Surrogate-model predictions

cubic AlAs, vacancy on the Al site beside a P_As substitution / ML-predicted HSE06 (remark: shallow levels aren't counted) / 0/-1 charge-state transition energy above the VBM 0.61 eV
Si3N4 [P63/m], interstitial C [-2], β-phase / surrogate r2SCAN / migration barrier 1.05 eV
monoclinic ZrO2, nearest-neighbour pair of an interstitial Co atom and an extra O atom between lattice sites / surrogate HSE06 / binding energy (positive if they attract) (Co_i(+2) + O_i(-2) → Co_i–O_i(0)) 1.28 eV
alpha-quartz GeO2 [P3121], nearest-neighbor pair of P substituting for Ge and Mg at a Ge site / ML-estimated HSE06 (remark: shallow levels aren't counted) / E(+1/0) − E_VBM 1.91 eV
silicon, diffusing Zr interstitials with charge 0 / ML-estimated r2SCAN / energy barrier for diffusion (excluding formation) 2.16 eV
o-HfO2 [Pca21], complex of Lu at a Hf site and a Sc atom occupying a Hf site / ML-estimated HSE06 / complex binding energy, Lu_Hf(0) + Sc_Hf(0) → Lu_Hf–Sc_Hf(0) 0.83 eV
TiO2, Mo in interstitial configuration with charge +4, rutile / estimated r2SCAN / migration barrier 1.53 eV
wurtzite GaN, Mg on Ga's site next to W on Ga's site / surrogate HSE06 / binding energy (positive if they attract) (Mg_Ga(-1) + W_Ga(+3) → Mg_Ga–W_Ga(+2)) 1.36 eV
β-Ga2O3, vacancy of O next to interstitial Ga / surrogate HSE06 (remark: shallow levels aren't counted) / +5/+3 transition level relative to the CBM (downward) 2.71 eV
LiTaO3, interstitial W carrying total charge +2, rhombohedral / estimated HSE06 / diffusion barrier 2.03 eV
GaAs [F-43m], -2 state of Ni(Ga) diffusing via V(Ga), zinc-blende / ML-predicted r2SCAN / long-range migration barrier 2.14 eV
4H-SiC, Al on Si's site next to F on C's site / surrogate HSE06 (remark: shallow levels aren't counted) / thermodynamic charge transition level (+2/0) from the valence band 1.56 eV
InGaZnO4 [P2/m], Ag on the In site next to an extra, interstitial O atom, an ordered alloy / ML-predicted HSE06 / fixed-charge binding energy for Ag_In(-2) + O_i(0) → Ag_In–O_i(-2) 0.23 eV
rock-salt MgO, Cu_Mg substitutional defect next to the Cr_i defect / ML-estimated HSE06 / binding energy (attraction positive) for Cu_Mg(0) + Cr_i(+2) → Cu_Mg–Cr_i(+2) 0.82 eV
diamond (C), first-neighbour pair formed by a single Fe interstitial and one N atom in place of a host C atom / ML-estimated HSE06 (remark: shallow levels aren't counted) / ε(+2/+1) referenced to the valence band edge 0.69 eV
theta-Al2O3 [C2/m], Br on O's site next to Mg on Al's site / estimated HSE06 (remark: shallow levels aren't counted) / transition level above valence band (+3/+2) 0.22 eV
In0.5Ga0.5As, with In and Ga in alternate (001) planes (the real alloy is mostly random), Cr at an interstitial site and Ca occupying one Ga site on neighbouring sites / ML-estimated HSE06 / binding energy with the Fermi level at the valence band's top 0.81 eV
ZrSiO4 [I41/amd], In atom at an interstitial site in the +1 charge state, zircon-type / estimated r2SCAN / long-range migration barrier 0.19 eV
bulk 2H-WS2, substitutional Zn on the W sublattice paired with a Cu atom at an interstitial site / ML-HSE06 / fixed-charge binding energy for Zn_W(-3) + Cu_i(+1) → Zn_W–Cu_i(-2) 1.82 eV
cubic BN, tantalum substituting for boron paired with a copper interstitial / ML-estimated HSE06 (remark: shallow levels aren't counted) / location of ε(+1/0) above the valence band edge 4.25 eV
wurtzite ZnO, complex of a Be atom at an interstitial site and a Cr_i interstitial / surrogate HSE06 (remark: shallow levels aren't counted) / energy of the +2/+1 transition above the valence band top 2.46 eV
ZnTe [F-43m], Sn migration by the vacancy mechanism, zinc-blende, on Zn's site, paired with a vacancy of Zn, charge -2 / ML-estimated HSE06 / migration barrier 1.53 eV
germanium, S at a site normally held by Ge next to the O_i defect / estimated HSE06 (remark: shallow levels aren't counted) / +1/0 charge-state transition energy above the VBM 0.3 eV
In2O3, Sb on interstitial sites, q = +1, bixbyite / surrogate HSE06 / migration barrier 1.08 eV
ZnSe, interstitial In atom in charge state +3, zinc-blende / ML-estimated r2SCAN / diffusion barrier 1.17 eV
Hf0.5Zr0.5O2 in hafnia's polar orthorhombic form, with Hf and Zr in alternate (001) planes, As on Zr's site next to Sr on Zr's site / ML-estimated HSE06 / energy lowering upon pairing, As_Zr(-3) + Sr_Zr(-2) → As_Zr–Sr_Zr(-5) -0.44 eV
CdTe [F-43m], +2 state of Pt in interstitial configuration, zinc-blende / surrogate r2SCAN / activation energy for migration 0.69 eV
cubic Y2O3, substitutional Si on the Y site with P occupying one Y site as its nearest neighbour / ML-estimated HSE06 (remark: shallow levels aren't counted) / +1/-1 ionization level above the VBM 4.47 eV
ZnS, Bi(i) [+1], zinc-blende / ML-predicted r2SCAN / migration barrier 0.87 eV
GaSb [F-43m], mobile interstitial C in the -2 charge state, zinc-blende / estimated r2SCAN / energy barrier for diffusion (excluding formation) 0.78 eV
zinc-blende InP, Lu on In's site next to interstitial Mn / surrogate HSE06 (remark: shallow levels aren't counted) / +2/+1 level relative to the VBM 0.51 eV
orthorhombic Si2N2O, diffusing Sn interstitials, q = +2 / ML-HSE06 / migration enthalpy 0.89 eV